Estimates for ideal, clean interfaces

ML-r2SCAN+rVV10 gives Fm-3m Pt(111) on P6/mmm YSi2(11-20) an ideal work of separation (W_sep) of 3.77 J/m². ML-r2SCAN+rVV10 gives a tetragonal Ta₃B₂(110)/cubic Au(111) junction an ideal work of separation (W_sep) of 4.18 J/m². ML-r2SCAN+rVV10 gives a cubic Mo(100)/tetragonal CoSn₂(101) junction an ideal work of separation (W_sep) of 3.53 J/m². ML-r2SCAN+rVV10 predicts that a tetragonal In(001)/orthorhombic Y₄C₅(110) junction has an ideal work of separation (W_sep) of 1.44 J/m². ML-r2SCAN+rVV10 predicts that an orthorhombic AuSn₄(001)/trigonal TiTe₂(0001) junction has an ideal work of separation (W_sep) of 0.5 J/m². ML-r2SCAN+rVV10 predicts that a cubic Cu(110)/cubic SmRh(110) junction has an ideal work of separation (W_sep) of 3.08 J/m². ML-r2SCAN+rVV10 gives a hexagonal Ti₃Se₄(10-10)/cubic Rh(100) junction an ideal work of separation (W_sep) of 2.49 J/m². ML-r2SCAN+rVV10 gives an orthorhombic TaB(111)/hexagonal TaB₂(0001) junction an ideal work of separation (W_sep) of 5.53 J/m². ML-r2SCAN+rVV10 gives a hexagonal MgB₂(10-11)/rhombohedral B(10-11) junction (remark: this method failed a lab check: work of separation) an ideal work of separation (W_sep) of 3.13 J/m². ML-r2SCAN+rVV10 predicts that Pnma Ca2SiO4(100) on R-3m KDyS2(10-14) has an ideal work of separation (W_sep) of 0.85 J/m². ML-r2SCAN+rVV10 gives a hexagonal MoC(11-20)/orthorhombic LaGaO₃(001) junction (remark: this method failed a lab check: work of separation) an ideal work of separation (W_sep) of 1.63 J/m². ML-r2SCAN+rVV10 gives a cubic LaAlO₃(110)/rhombohedral GeTe(11-20) junction an ideal work of separation (W_sep) of 0.47 J/m². ML-r2SCAN+rVV10 predicts that Pnnm NiSb2(010) on Fm-3m TaN(100) has an ideal work of separation (W_sep) of 1.4 J/m². ML-r2SCAN+rVV10 predicts that a cubic Co(110)/rhombohedral RbSmSe₂(10-14) junction (remark: this method failed a lab check: work of separation) has an ideal work of separation (W_sep) of 1.37 J/m². ML-r2SCAN+rVV10 predicts that R-3m B13C2(0001) on P63/mmc V2GaC(0001) has an ideal work of separation (W_sep) of 5.45 J/m². ML-r2SCAN+rVV10 gives I-42d ZnSnSb2(100) on Fm-3m BaS(100) an ideal work of separation (W_sep) of 0.29 J/m². ML-r2SCAN+rVV10 gives a monoclinic TiO(20-1)/tetragonal Cu₂CdSnTe₄(001) junction (remark: this method failed a lab check: work of separation) an ideal work of separation (W_sep) of 1.77 J/m². ML-r2SCAN+rVV10 predicts that a Zr(0001)/MoSi-terminated A15-structured Mo₃Si(001) stack (remark: this method has passed no lab check, and failed one on pairs that react) has a separation work of 4.01 J/m². ML-r2SCAN+rVV10 gives an orthorhombic YAlO₃(100)/orthorhombic In₄Se₃(010) junction an ideal work of separation (W_sep) of 0.49 J/m². ML-r2SCAN+rVV10 predicts that a rhombohedral LaCuO₂(11-20)/orthorhombic MgB₄(001) junction has an ideal work of separation (W_sep) of 1.25 J/m². ML-r2SCAN+rVV10 gives I41md NbP(001) on R-3m Th3N4(0001) (remark: this method failed a lab check: work of separation) an ideal work of separation (W_sep) of 3.1 J/m². ML-r2SCAN+rVV10 gives Pm-3m ScAl3(110) on Pm-3m LaPd3(110) an ideal work of separation (W_sep) of 3.88 J/m². ML-r2SCAN+rVV10 predicts that Fd-3m ZrMo2(111) on P-1 CaGe2O5(010) (remark: this method failed a lab check: work of separation) has an ideal work of separation (W_sep) of 2.67 J/m². ML-r2SCAN+rVV10 predicts that Ir(001) on W5Si3(101) (W5Si3 structure) (remark: this method has passed no lab check, and failed one on pairs that react) has a separation work of 5.61 J/m².